Approximate values: calculated results with some random noise added.

Modelling Se in place of Ge or Si at the interface of Si0.5Ge0.5 on Si(001) (0.84×10¹⁴ per cm²) (remark: the alloy is an ordered stand-in) with approximate DFT-r2SCAN, one finds that the segregation energy from bulk Si is 0.0 eV.
The dopant energy at the interface relative to that in bulk Si0.75Ge0.25 obtained with approximate DFT-r2SCAN for Be substituting for Ge or Si at the Si0.75Ge0.25/Si(001) heterointerface (0.84 x 10^14 cm^-2) (remark: the alloy is an ordered stand-in) is 0.1 eV.
The dopant energy at the interface relative to that in bulk In0.25Ga0.75As for a substitutional Sn impurity (Ga or In site) at the In0.25Ga0.75As/GaAs(001) interface (1.56 x 10^14 cm^-2), according to approximate DFT-HSE06, is about 0.11 eV.
For a system consisting of a substitutional Si impurity (Al or Ga site) at the Al0.5Ga0.5As/GaAs(001) interface (1.56 x 10^14 cm^-2), the approximate DFT-r2SCAN dopant energy at the interface relative to that in bulk Al0.5Ga0.5As is -0.01 eV.
For an interfacial Se_Ge or Se_Si defect in the Ge/Si(001) heterostructure (0.84 x 10^14 cm^-2), we find the approximate DFT-r2SCAN segregation energy from bulk Ge to be -0.18 eV.
The dopant energy at the interface relative to that in bulk Al0.25Ga0.75As obtained with approximate DFT-HSE06 for a substitutional Si impurity (Al or Ga site) at the Al0.25Ga0.75As/GaAs(001) interface (1.56 x 10^14 cm^-2) is 0.0 eV.
For Cd in place of Al or Ga at the interface of Al0.5Ga0.5As on GaAs(001) (1.56×10¹⁴ per cm²), the approximate DFT-r2SCAN dopant energy at the interface relative to that in bulk GaAs is about 0.05 eV.
